Neither calculated nor measured, every value below is a machine-learned model's estimate of what the named method would find. Some random noise has been added.

In the ML-predicted hybrid DFT (HSE06) description of the Hf-C pair (Hf_{i}–C_{Zr}) in baddeleyite (ZrO2), the binding energy for neutral defects (> 0 is attractive) is 4.2 eV.
We report the ML-predicted hybrid DFT (HSE06) Eb for neutral defects (isolated defects minus complex) for an As–Ba defect pair (As_Si–Ba_Si) in Si-I as 1.8 eV.
The binding energy (positive if they attract) (between neutral defects) that ML-predicted hybrid DFT (HSE06) assigns to interstitial Ag next to interstitial Na in diamond cubic Si (Fd-3m) is 0.6 eV.
[ML-predicted DFT (r2SCAN)] The interfacial segregation energy for the Ga-on-Si substitution at the buried interface of Ta<sub>0.6</sub>Si<sub>0.4</sub>O<sub>2.3</sub>-covered Si(001) (remark: an idealized interface; a learned potential made the glass) is -0.1 eV.
At the ML-predicted hybrid DFT (HSE06) level, the pairing energy (neutral pair from neutral constituents, > 0 is attractive) for Br on Si's site next to La on Si's site in diamond cubic Si (Fd-3m) is 3.4 eV.
If you need the attachment energy (one extra neutral interstitial joining a neutral cluster, positive if bound) for one F atom in an interstitial position trapped by a monovacancy with two Te substituted in its first shell in α-germanium, ML-predicted hybrid DFT (HSE06) gives 1.6 eV.
Result for a film of Nb(110) on ZrO<sub>2</sub>(100) (polar orthorhombic hafnia structure) with 0.80 ML of H at the interface (remark: not checked against measurements), ML-predicted DFT (r2SCAN) level, work of separation: 1.4 J m-2.
When the defect in Si-I made by adding one Pt atom in an interstitial position to the Ge4V cluster is treated with ML-predicted hybrid DFT (HSE06), the capture energy (drop in energy on adding one neutral interstitial to the neutral cluster) is 4.3 eV.
[ML-predicted hybrid DFT (HSE06)] The binding energy Eb for neutral defects (> 0 is attractive) for a Pd_{Si}-Nᵢ pair in 4H-silicon carbide is 1.9 eV.
